# Output of a DFT surrogate

We ran ML-r2SCAN meta-GGA on Nb2RhTe4 (C2/m, #12) and found that its largest principal value of ω_p is 2.82 eV.